Approximate values from a learned model

ML-r2SCAN run on Ca2GeO4 (space group P21/c, no. 14) (remark: without LO-TO splitting) finished: top zone-centre optical mode = 812 cm^-1
ML-RPBE run on Nd2Ge2Se7(001) surface (space group P41212, no. 92) finished: E_ads(O) from RPBE = 1.09 eV
ML-r2SCAN+rVV10 run on amorphous Ti–Al–Si–Se (28 at.% Ti, 14 at.% Al, 32 at.% Si and 26 at.% Se) (remark: a learned potential made the glass) finished: formation energy per atom = -0.55 eV per atom
ML-r2SCAN with HSE06 band edges run on ScIr contact to F-terminated diamond(111) (remark: this method failed a lab check) finished: n-type Schottky barrier = 0.87 eV